Na2Al2SiS6 (Cc, no. 9)
functional: ML-r2SCAN+rVV10
r2SCAN-BTE orientationally averaged lattice thermal conductivity at 300 K in the isotopically pure limit: 0.93 W m⁻¹ K⁻¹

F-43m GaAs(100) on R-3 ZnPdF6(01-12)
functional: ML-r2SCAN+rVV10
remark: this method failed a lab check
work of separation W_sep: 1.71 J/m^2

Fr6Te2S (P-62m, no. 189), (10-10) surface plane
functional: ML-r²SCAN
E_vac − E_VBM: 2.54 eV

Na2CeSb2TeS7 (P-1, no. 2)
functional: ML-r2SCAN+rVV10
average electron effective mass: 26.5 m_0

interface between Ga3Nb and amorphous Al2O3
functional: ML-r²SCAN
remark: a learned potential made the glass; this method failed a lab check
effective work function: 4.08 eV

PtTe2 contact on InAlAs2 (110)
functional: ML-r²SCAN
interface energy E_int: 0.56 J/m^2

Ag4Si (R-3m, no. 166)
functional: ML-r2SCAN, from the Fermi surface
average unscreened plasma frequency: 6.67 eV

Sr2Al2GeO7 (P-421m, no. 113), (110) surface plane
functional: ML-r²SCAN
E_vac − E_VBM: 5.44 eV